Predictions of a model fitted to DFT for materials that may not exist

[ML-r2SCAN meta-GGA] (001) TcOsMn4 surface in P2/m: work function = 4.30 eV
[ML-r2SCAN with hybrid band edges] GaN channel with an amorphous LuHoO3 dielectric (remark: a learned potential made the glass; this method failed a lab check; 4f levels left out): electron barrier = 1.29 eV
[ML-r2SCAN with hybrid band edges] GaN channel with an amorphous Sr2B2O5 dielectric (remark: a learned potential made the glass; this method failed a lab check): electron barrier = 2.30 eV
[ML-r2SCAN+rVV10 with HSE06 band edges] Os(0001) on MgO(001) (rock salt structure): electron barrier = 4.27 eV
[ML-HSE06 hybrid DFT] (001) Rb2CuP surface in Pnma, from the bulk band edges: ionization potential = 2.03 eV
[ML-r2SCAN meta-GGA] Co13Ir3 in Amm2: bulk modulus = 231 GPa
[ML-r2SCAN meta-GGA] Ba2Sr13La2Zn6 in Cmmm: formation energy = -0.07 eV per atom
[ML-r2SCAN+rVV10] non-crystalline HfO2–Al2O3–La2O3 (63 mol% HfO2, 23.3 mol% Al2O3, 13.7 mol% La2O3) (remark: a learned potential made the glass): Young's modulus = 126 GPa
[ML-r2SCAN meta-GGA] Sr2PdSi6 in P-3m1, neutral missing strontium atom, Sr-rich chemical potentials: formation energy = 3.05 eV
[ML-r2SCAN meta-GGA] Ta24Zn5O26 in P-1: formation energy = -2.04 eV per atom
[ML-r2SCAN+rVV10 with HSE06 band edges] Im-3m Nb(110) on I-4 ZnGa2Te4(100) (remark: this method failed a lab check): electron barrier = 1.07 eV
[ML-r2SCAN+rVV10 with HSE06 band edges] Na2SiO2(OH)2·4H2O in P-1, vanadium dopant on a silicon site, at the allowed chemical potentials that minimize its formation energy (remark: further charges may be stable): formation energy with Fermi level in mid gap = 0.64 eV
[ML-r2SCAN meta-GGA] Ta5Ir2Ru5W8 in Pmmn: predicted band gap = 0.00 eV
[ML-r2SCAN+rVV10] (10-10) Li7Ga2Co4Pd surface in P-3m1: work function = 2.84 eV
[ML-r2SCAN+rVV10] non-crystalline HfO2–ZrO2–La2O3–TeO2 (37.5 mol% HfO2, 29.5 mol% ZrO2, 13.6 mol% La2O3, 19.3 mol% TeO2) (remark: a learned potential made the glass): formation energy = -3.26 eV/atom
[ML-r2SCAN+rVV10] non-crystalline Te49Se31Si11Ge9 (remark: a learned potential made the glass): formation energy = -0.08 eV/atom
[ML-r2SCAN+rVV10 with HSE06 band edges] LaYO3(100) [Pnma] on Cu2SiS3(010) [Cc]: valence offset (film less substrate) = -2.45 eV
[ML-r2SCAN meta-GGA] (01-12) W7Ce12Zr20 surface in R-3m: surface energy = 1.51 J/m²
[ML-r2SCAN+rVV10] 1L GeS supported on Td-WTe2: unrelaxed work of separation = 0.30 J/m²
[ML-r2SCAN meta-GGA] Al3CoGeW in P4/mmm: plasma frequency = 4.08 eV
[ML-r2SCAN meta-GGA] (001) In5Ga3FeSe3S10 surface in P21: ionization potential = 5.19 eV
[ML-r2SCAN meta-GGA] amorphous Si54B35La11 oxynitride with 73% N (remark: a learned potential made the glass): static dielectric constant = 9.1
[ML-r2SCAN+rVV10] Eu3Mg3Si4As8 in P-1: bulk modulus = 54 GPa
[ML-r2SCAN meta-GGA] BaCu3Zn9 in C2/m: predicted band gap = 0.00 eV
[ML-HSE06 + SOC] InAs1−xPx (x = 0.3125)–In0.4375Al0.5625As0.625P0.375 heterointerface grown on In0.1875Ga0.8125Sb(110) (remark: this method failed a lab check): hole barrier from the first layer into the second = 0.09 eV
[ML-r2SCAN meta-GGA] SrCa2Ti2O10 in R-3: electronic permittivity = 3.68
[ML-r2SCAN with HSE06 band edges] Na4Si11As4P6S6 in P21, missing phosphorus atom (remark: further charges may be stable): transition level above valence band (0/-1) = 1.19 eV
[ML-r2SCAN meta-GGA] K2CuH2F8 in P21/c: mean electron effective mass = 21.7 electron masses
[ML-r2SCAN meta-GGA] La2PtO5 in I4/m: bulk modulus = 132 GPa
[ML-r2SCAN meta-GGA] Sr4Sb2Te in I-42d, neutral Te vacancy, Te-rich: formation energy = 4.56 eV
[ML-r2SCAN+rVV10] (10-11) Ca3Al3P5 surface in R-3c: surface energy = 0.92 J/m²
[ML-r2SCAN meta-GGA] a-Fe63B37 (remark: a learned potential made the glass): formation energy = -0.04 eV/atom